# Machine-learning estimates for known or invented materials (not simulated directly)

In4Se3(010) [Pnnm] covered by BaSe(100) [Fm-3m] by ML-r²SCAN+rVV10 with HSE06 band edges => valence offset (film less substrate) -0.96 eV
monoclinic Cu2Rb6S16Sc4Zr3 (P21/m) by ML-r²SCAN+rVV10 => formation energy -1.80 eV per atom
RbLuSe2(10-14) [R-3m] covered by BaTiO3(010) [Amm2] by ML-r²SCAN+rVV10 with HSE06 band edges => valence offset (film less substrate) -2.85 eV
YRh on SiGe(001) by ML-r²SCAN with HSE06 band edges (remark: this method failed a lab check) => electron barrier 0.41 eV
CdSe(11-20) [P63mc]/C(100) [Fd-3m] interface by ML-r²SCAN+rVV10 (remark: this method failed a lab check) => work of separation 1.40 J/m²
PbSn0.5Ti0.5O3/Ba0.5Ca0.5SnO3 interface, pseudomorphic on Ba0.5Pb0.5Zr0.5Ge0.5O3(001) by an ML model of a dielectric-dependent hybrid with spin–orbit coupling (remark: this method failed a lab check) => hole barrier from the first layer into the second 1.45 eV
ScZn on Ge(110) by ML-r2SCAN meta-GGA => interface energy -0.72 J/m²
tetragonal Cu2MnO4 (I41/amd) by ML-r²SCAN+U => estimated band gap 0.31 eV
orthorhombic CuLa3O (Pnma), neutral O vacancy (VO), O-rich by ML-r2SCAN meta-GGA => formation energy 6.70 eV
monoclinic lead(II) oxalate (PbC2O4) (P21/c), C vacancy (VC) by ML-HSE06 hybrid DFT (remark: further charges may be stable) => transition level above valence band (0/-1) 2.06 eV
a-Ta2O5-ZrO2-Ga2O3 (molar ratio 87.6:9.5:2.9) by ML-r2SCAN meta-GGA (remark: a learned potential made the glass) => static dielectric constant 18.8
hexagonal Ge3Hf3Ru2(0001) slab (P63/mcm) by ML-r2SCAN meta-GGA => adsorption energy of F by r2SCAN -2.55 eV
interface between CoMo and a-ZrO2, interfacial oxygen 4.5 nm⁻² by ML-r2SCAN meta-GGA (remark: a learned potential made the glass) => unrelaxed work of separation 2.96 J/m²
GaAs0.1875P0.8125/GaAs0.3125P0.6875 interface, pseudomorphic on GaAs0.4375P0.5625(001) by ML-HSE06 with spin–orbit coupling (remark: this method failed a lab check) => electron barrier from the first layer into the second 0.07 eV
orthorhombic RhSe4Ta (Pmn21) by ML-r²SCAN+rVV10 => shear modulus 22.4 GPa
rhombohedral Mg4N8Pt3Ti (R-3m) by ML-r2SCAN meta-GGA => bulk modulus 215 GPa
monoclinic O8Y4Zr (C2/m), T/K = 300 by ML-r2SCAN meta-GGA => isotopically pure lattice thermal conductivity 7.6 W/(m K)
monoclinic RhTe4Zr (P21/m) by ML-r²SCAN+rVV10 => formation energy -0.68 eV per atom
4H-SiC covered by a-Ti0.8Hf0.2O1.71N0.19 by ML-r²SCAN with hybrid band edges (remark: a learned potential made the glass; this method failed a lab check) => electron barrier -0.51 eV
rhombohedral GePd2 (R3m) by ML-r2SCAN meta-GGA => phonon-limited resistivity at 300 K 15.9 μΩ cm
rhombohedral O5Sb4Te (R3m) by ML-r²SCAN+rVV10 => formation energy -1.09 eV per atom
monoclinic Au5Cu5In2 (C2/m) by ML-r2SCAN meta-GGA => estimated band gap 0.00 eV
CdZnSe2 (I-42d), Cd vacancy, in the growth that favours it most by ML-r²SCAN+rVV10 with HSE06 band edges (remark: further charges may be stable) => formation energy with Fermi level in mid gap 1.43 eV
Tl(10-10)/1L BiOBr contact by ML-r²SCAN+rVV10 with HSE06 band edges (remark: this method failed a lab check) => electron barrier -0.48 eV
monoclinic Ge2O24Pb7Si6Sn (C2) by ML-r²SCANh => estimated band gap 4.00 eV
tetragonal Br10ORe2Tl3 (I4/mmm) by ML-r²SCAN+rVV10 => shear modulus 9.7 GPa
tetragonal lutetium digermanate by ML-r2SCAN meta-GGA (remark: without LO-TO splitting) => highest zone-center phonon 896 cm⁻¹
β-Al0.25In0.5Ga1.25O3/β-Ga2O3 interface, pseudomorphic on β-Ga2O3(−201) by an ML model of a dielectric-dependent hybrid with spin–orbit coupling (remark: this method failed a lab check) => hole barrier from the first layer into the second 0.37 eV
tetragonal Ba2CdO7Sn2 (P-421m) by ML-r²SCAN+rVV10 => electron effective mass 0.38 electron masses
largely disordered Pb3Zr on amorphous HfO2 with 4.5 O/nm² between them by ML-r2SCAN meta-GGA (remark: a learned potential made the glass) => unrelaxed work of separation 3.33 J/m²
SrMoO4(001) (scheelite structure) with a W(110) overlayer by ML-r²SCAN+rVV10 with HSE06 band edges => electron barrier 0.84 eV
monoclinic F5KN2O2S (P21/m) by ML-r²SCAN+rVV10 => hole mass 16.5 m_e